Estimates, from a fitted model

ML-estimated volume per atom [Ba2Mn2CuAs2O2] = 19.1 Å³